Machine-learning estimates, not calculations

P4/nmm LiOH(001)/Pa-3 MgTe2(100) | ML-predicted r2SCAN+rVV10 | work of separation 0.19 J/m²
Cmcm VB(010) on Pm-3m SrMg(100) | ML-predicted r2SCAN+rVV10 | work of separation 2.67 J/m²
Pm-3m YB6(111)/Pm-3m Pd3Sn(111) | ML-predicted r2SCAN+rVV10 | work of separation 2.84 J/m²
Ag(111)–Mg-ended MgB2(0001) interface | ML-predicted r2SCAN+rVV10 (remark: this method has passed no lab check, and failed one on pairs that react) | work of separation 2.3 J/m²
P2_13 PdGa(110)/Pm-3m PaIr3(110) | ML-predicted r2SCAN+rVV10 | work of separation 4.24 J/m²
P6/mmm TaB2(0001)/I4/mcm Pt3Ge(101) | ML-predicted r2SCAN+rVV10 | work of separation 5.24 J/m²
Pm-3n Nb3Pt(111) on P-3m1 MgCl2(0001) | ML-predicted r2SCAN+rVV10 (remark: this method failed a lab check: work of separation) | work of separation 0.44 J/m²
I4/mmm Pt2Si(112)/P-3m1 ZrTe2(0001) | ML-predicted r2SCAN+rVV10 | work of separation 0.78 J/m²